rhombohedral PdCoO2 (01-12) deposited on monoclinic Gd3BiO3 (100) by ML-r2SCAN+rVV10 (remark: this method failed a lab check) → interfacial work of separation 1.8 J/m^2
L12 NbRh3 (111) deposited on hexagonal MoN (11-20) by ML-r2SCAN+rVV10 (remark: this method failed a lab check) → interfacial work of separation 4.3 J/m^2